Task: estimate the ML-r²SCAN+rVV10 result for the (10-14) surface of Ba8Pd3As (R-3m).
Answer: direction-averaged surface stress (tensile positive) 0.08 N/m

Task: estimate the ML-DFT-r2SCAN result for Fe5Pd2Al (I4/mmm).
Answer: ε$_{2}$^inter(1.5 eV) 25.8